Note: every value here is a machine-learned estimate of the named method's result; none was calculated or measured. Some random noise has been added.

The ML-predicted r2SCAN dopant segregation energy (best interface site relative to the semiconductor interior, negative if the interface is preferred) for substitutional Sb in the interfacial region of Ca5Ge3/Si(110) (remark: an idealized interface) is -1.3 eV.
The ML-predicted r2SCAN interfacial segregation energy (energy at the preferred interface site, taking the semiconductor interior as zero) for Se substituting for Si where YCu5 meets Si(001) (remark: an idealized interface) is -2.3 eV.
As for a single Sc interstitial at the buried interface of PtSi-covered SiGe(110) (remark: an idealized interface), the interfacial dopant segregation energy with ML-predicted r2SCAN comes out at -2.7 eV.
ML-predicted r2SCAN best-site segregation energy for interstitial Cr where Yb3Ge5 (AlB2 type with ordered vacancies) meets Si(111) (remark: an idealized interface): -0.9 eV.
ML-predicted r2SCAN | substitutional In on the Si site at the buried interface of Zr2Ag-covered Si(001) (remark: an idealized interface) | solute segregation energy (energy with the dopant at its preferred interface site less that with it in the semiconductor) | -1.4 eV
Our ML-predicted r2SCAN estimate of the interfacial dopant segregation energy for the S interstitial at the Si(001) face beneath a layer of amorphous B0.9Hf0.1O1.55 (remark: an idealized interface; a learned potential made the glass) is -2.34 eV.
For the solute segregation energy (energy with the dopant at its preferred interface site less that with it in the semiconductor) of As on a host lattice site in the interfacial region of TaAl3/Si(001) (remark: an idealized interface), ML-predicted r2SCAN yields -0.8 eV.
As for Ni at an interstitial site at the plane of contact between Cr3Ge and SiGe(001) (remark: an idealized interface), the segregation energy (dopant energy at the best interface site minus that inside the semiconductor) with ML-predicted r2SCAN comes out at -2.1 eV.
The ML-predicted r2SCAN value of the interfacial segregation energy for the LaGe/Si(001) interface with substitutional S (remark: an idealized interface) is about -2.5 eV.
Within the ML-predicted r2SCAN approximation, the energy of segregation (dopant at the optimal interface site minus dopant in the semiconductor) for the Au interstitial at the YPt2 (relaxed from COD 2310882)/Si(001) interface (remark: an idealized interface) takes the value -2.28 eV.
The ML-predicted r2SCAN prediction for the solute segregation energy (energy with the dopant at its preferred interface site less that with it in the semiconductor) of an interface between Y3Si5 (AlB2 type with ordered vacancies) and SiGe(001) containing a single Mn interstitial (remark: an idealized interface) is -2.5 eV.
The ML-predicted r2SCAN energy of segregation (dopant at the optimal interface site minus dopant in the semiconductor) for substitutional Se on the Ge site at the interface of Ge(111) with an overlayer of Pt3Si (remark: an idealized interface) is -1.8 eV.
Note on an interstitial Pd atom sitting between the ZrAg film and the Ge(001) surface (remark: an idealized interface): minimum segregation energy (interface minus semiconductor interior, at the most favourable site) with ML-predicted r2SCAN is about -2.10 eV.
For the interfacial segregation energy (energy at the preferred interface site, taking the semiconductor interior as zero) of one Ag atom in an interstitial position at an interface site in the Na/Si(001) stack (remark: an idealized interface), ML-predicted r2SCAN yields about -2.29 eV.
